Surrogate-model predictions

We ran surrogate r2SCAN on Si migration by the interstitial mechanism in ZnSe (F-43m) (zinc-blende, charge -2) and found that its energy barrier for diffusion (excluding formation) is 0.95 eV.

When Nb migration by the interstitial mechanism in Si3N4 (P63/m) (β-phase, charge +1) is calculated with surrogate r2SCAN, the kinetic barrier to long-range diffusion is 0.84 eV.

When the +1 state of the interstitial N atom in monoclinic ZrO2 is calculated with estimated HSE06, the migration energy is 2.47 eV.

We ran estimated r2SCAN on Ru on interstitial sites in charge state +1 in InGaAs2 (ordered zinc-blende) and found that its migration enthalpy is 0.61 eV.

We ran estimated r2SCAN on mobile interstitial B [+1] in monoclinic HfO2 and found that its migration enthalpy is 1.28 eV.

When interstitial Co diffusion in SnO (P4/nmm) (tetragonal, charge +1) is calculated with surrogate r2SCAN, the hopping barrier for long-range diffusion is 0.77 eV.

When Si-site Cl with an adjacent Si vacancy [0] in 3C-SiC is calculated with ML-HSE06, the diffusion barrier is 4.97 eV.

We ran ML-r2SCAN on As substituting Co and migrating via a Co vacancy in CoSi2 (Fm-3m) (fluorite-type) and found that its activation energy for migration is 3.05 eV.

We ran ML-predicted r2SCAN on Br migration by the vacancy mechanism in BeO (P63mc) (wurtzite, on O's site, paired with a vacancy of O, charge +3) and found that its migration barrier is 2.89 eV.

When diffusing N interstitials in charge state -3 in zinc-blende ZnTe is calculated with surrogate r2SCAN, the migration enthalpy is 1.32 eV.

When O on interstitial sites, q = 0 in zinc-blende AlAs is calculated with ML-estimated HSE06, the long-range migration barrier is 2.27 eV.

When interstitially diffusing N in the +1 charge state in cuprite Cu2O is calculated with estimated r2SCAN, the diffusion barrier is 0.99 eV.

When vacancy-mediated P_O (V_O partner) with charge +3 in MgO (rock-salt) is calculated with ML-estimated r2SCAN, the migration barrier is 2.49 eV.

When Cr_Nb bound to a nearest-neighbour Nb vacancy in Nb (Im-3m) (bcc) is calculated with ML-estimated r2SCAN, the long-range migration barrier is 1.05 eV.

When the Ga_Ni–V_Ni complex in NiSi (Pnma) (orthorhombic) is calculated with estimated r2SCAN, the migration enthalpy is 2.45 eV.

We ran ML-r2SCAN on the 0 state of Cr_int in Ga2O3 (C2/m) (β-phase) and found that its migration energy is 0.34 eV.

When Pd migration by the interstitial mechanism in Y3Al5O12 (Ia-3d) (garnet, charge 0) is calculated with estimated HSE06, the hopping barrier for long-range diffusion is 0.56 eV.

When N(i) in charge state 0 in CdTe (zinc-blende) is calculated with estimated HSE06, the migration barrier is 0.91 eV.

We ran ML-r2SCAN on Cl substituting O and migrating via a O vacancy in the +1 charge state in bixbyite Sc2O3 and found that its activation energy for migration is 2.96 eV.

When Y on the W site paired with a W vacancy in W (bcc) is calculated with ML-estimated r2SCAN, the hopping barrier for long-range diffusion is 2.11 eV.

We ran ML-predicted r2SCAN on mobile interstitial Fe, q = +2 in TiO2 (I41/amd) (anatase) and found that its migration enthalpy is 0.8 eV.

We ran estimated r2SCAN on Ge atom at an interstitial site in charge state +2 in GaSb (F-43m) (zinc-blende) and found that its migration enthalpy is 1.07 eV.

When Ge_int, q = 0 in LaAlO3 (rhombohedral) is calculated with ML-estimated r2SCAN, the migration barrier is 1.01 eV.

We ran ML-estimated HSE06 on the interstitial Co atom, q = +2 in La2O3 (hexagonal) and found that its kinetic barrier to long-range diffusion is 0.94 eV.

When vanadium interstitial migration in YOF (R3̄m) (rhombohedral, +2 charge state) is calculated with estimated r²SCAN, the migration barrier is 2.11 eV.

When Fe_int^0 in GeO2 (rutile) is calculated with ML-r2SCAN, the activation energy for migration is 0.39 eV.

We ran surrogate HSE06 on Ga interstitial in charge state +1 in ZrSiO4 (zircon-type) and found that its migration barrier is 0.25 eV.

When Re_Si with a neighbouring V_Si [0] in silicon is calculated with surrogate r2SCAN, the migration energy is 1.87 eV.

We ran ML-r2SCAN on the -4 state of Ni_Y with a neighbouring V_Y in bixbyite Y2O3 and found that its activation energy for migration is 2.19 eV.

When Mo migration by the interstitial mechanism in GaP (F-43m) (zinc-blende, charge +2) is calculated with surrogate r2SCAN, the long-range migration barrier is 1.33 eV.

We ran surrogate r2SCAN on diffusing S interstitials carrying total charge 0 in SnO2 (P42/mnm) (rutile) and found that its hopping barrier for long-range diffusion is 0.74 eV.

When Ti substituting B and migrating via a B vacancy in charge state -1 in zinc-blende BAs is calculated with estimated r2SCAN, the migration barrier is 3.78 eV.